# A fitted model's guesses for known or invented materials (not simulated directly)

crystal  space group  case  functional  remark  result
Be1 Cu1 O4 V1  Cmcm  -  ML-r2SCAN meta-GGA  -  average linear thermal expansion coefficient at 300 K 10.6 ppm/K
Ag1 In1 Se1 Te1  Cc  substitutional Ca on the In site (Ca(In))  ML-r2SCAN+rVV10 with HSE06 band edges  further charges may be stable  (0/-) charge transition level above the VBM 0.01 eV
Ge1 K4 Si1 Zn2  Fddd  -  ML-HSE06 hybrid DFT  -  estimated band-gap energy 0.71 eV
Te3 W2  C2/m  -  ML-r2SCAN+rVV10  -  estimated band-gap energy 0.00 eV
orthorhombic BaGeO3(001)/tetragonal CuGaSe2(101) heterointerface, lattice match 2  -  -  ML-r2SCAN+rVV10 with HSE06 band edges  -  band offset VBM(film) − VBM(substrate) -2.75 eV
CuScHf2N4  P-3m1  -  ML-r2SCAN meta-GGA  -  formation enthalpy -1.62 eV per atom
crystalline Nb3ZrN4 on an a-ZrO2 substrate, with 7 interfacial O atoms per nm²  -  -  ML-r2SCAN meta-GGA  a learned potential made the glass  work of separation W_sep without relaxation 4.50 J m⁻²
H3 N1 O3 S1  Pbca  (011) surface plane  ML-r2SCAN+rVV10  -  IP 7.38 eV
Cd3 Cl8 Na2  R-3m  -  ML-r2SCAN+rVV10  -  modulus of rigidity 9.5 GPa
Cl6 Fr2 In1 K1  Fm-3m  -  ML-r2SCAN+rVV10  -  m_e* 0.51 mₑ
cubic SrTiO3(110)/α-Pt2Si(101) interface  -  -  ML-r2SCAN+rVV10  this method failed a lab check  interfacial work of separation 1.05 J m⁻²
Mn2 O5 Rb6  Cm  -  ML-r2SCAN+U+rVV10  -  compression modulus 34.5 GPa
amorphous Ga23Si25Te52  -  -  ML-HSE06 hybrid DFT  a learned potential made the glass  estimated bandgap energy with band tails omitted 1.75 eV
Ir(111) in contact with CaMoO4(001) (scheelite type)  -  -  ML-r2SCAN+rVV10 with HSE06 band edges  -  Schottky barrier Φ_n 1.01 eV
F1 Na1 Nb2 O6 Sr1  Imma  -  ML-DD-r2SCANH with spin-orbit coupling  -  estimated band-gap energy 5.04 eV
I-42d AgAlS2(110) on P21/m Bi2In4S9(001)  -  -  ML-r2SCAN+rVV10 with HSE06 band edges  -  band offset VBM(film) − VBM(substrate) 0.18 eV